ML-r²SCAN+rVV10 gives CsRb3Ta4I24(102) surface (space group P-1) a surface energy per unit area of 0.16 J/m^2.

ML-r2SCAN meta-GGA gives AcAgO2 (space group R-3m) an average electron effective mass of 0.62 m₀.

ML-r2SCAN meta-GGA gives LaTa2W9 (space group R-3m) a formation enthalpy of 0.11 eV/atom.

ML-r²SCAN+rVV10 gives a-Si0.81B0.19O0.06N1.23 (remark: a learned potential made the glass) an elastic modulus of 243 GPa.

ML-r2SCAN meta-GGA gives Ti6Sb2P (space group P-62m) a direction-averaged coefficient of linear thermal expansion (CLTE) at room temperature of 9.6 ×10⁻⁶ K⁻¹.

ML-r²SCAN+rVV10 gives Ra2SnSe2S2 (space group P-1) an average electron effective mass of 0.46 m₀.

ML-r²SCAN+rVV10 with HSE06 band edges predicts that Cd(0001) deposited on ZnAl2O4(001) has an n-type SBH of 2.25 eV.

ML-r²SCAN+U predicts that MgNiPd2O6 (space group Cmmm) (remark: without LO-TO splitting) has a maximum zone-center phonon frequency (no LO-TO splitting) of 703 cm^-1.

ML-r²SCAN+rVV10 with HSE06 band edges gives single-layer α-In2Se3 (octahedral In down) contacted by Ru(10-11) (remark: this method failed a lab check) an n-type SBH of -0.09 eV.

ML-r2SCAN meta-GGA predicts that Ca2Mg(AsO4)2·2H2O (space group P-1) (T = 300 K) has a lattice thermal conductivity κ_l in the absence of isotopic disorder of 3.8 W/(m·K).

ML-r²SCAN+rVV10 with HSE06 band edges gives NbAs(001) on top of RbInSe2(01-12) (R-3m), lattice match 3 (remark: this method failed a lab check) an n-type SBH of 0.28 eV.

ML-r2SCAN meta-GGA predicts that BaSrAg2Se2F2 (space group P4/mmm) has an electronic contribution to the dielectric constant of 5.19.